According to ML-r2SCAN+rVV10, CdP₂ (I4₁22) has a lattice contribution to the thermal conductivity at room temperature (directional average, single isotope per element, r2SCAN + BTE) of 6 W/m-K.
At the ML-DFT-r2SCAN level, Ga₂MnPd₂O₈ (C2/m) (temperature: 300 K) shows a lattice thermal conductivity κ_pure of isotopically pure material of 18 W/m-K.
According to ML-DFT-r2SCAN, Cu₂ZnSiTe₃Zr (Cm) (temperature: 300) has a lattice contribution to the thermal conductivity at room temperature (directional average, single isotope per element, r2SCAN + BTE) of 4 W/m-K.
According to ML-r2SCAN+U, Ba₇Ta₃O₁₅ (P1) (temperature: 300 K) has a lattice thermal conductivity κ_pure of isotopically pure material of 1.0 W/m-K.